Within ML-r2SCAN+rVV10, Mg3In8Se13 (P-3) is found to have an elastic shear modulus of 16.3 GPa.

Sr4LaPr7O16 (Pbam) was studied in ML-r²SCAN, where its elastic shear modulus equals 45.5 GPa.

Within ML-r²SCAN, ZnIn2NiN4 (I4/mcm) is found to have an elastic shear modulus of 51 GPa.

Within ML-r2SCAN+rVV10, cubic HC (Fd-3) is found to have an elastic shear modulus of 9.9 GPa.

trigonal BiNi3O6 (P-31c) was studied in ML-r2SCAN+U, where its elastic shear modulus equals 66 GPa.

Sr2YMg6 (P6/mmm) was studied in ML-r²SCAN, where its elastic shear modulus equals 17.4 GPa.

Within ML-r2SCAN+rVV10, monoclinic C13H10FNO4S (Pc) is found to have an elastic shear modulus of 5.6 GPa.

cubic GaNb4Te4S4 (F-43m) was studied in ML-r2SCAN+rVV10, where its elastic shear modulus equals 32.4 GPa.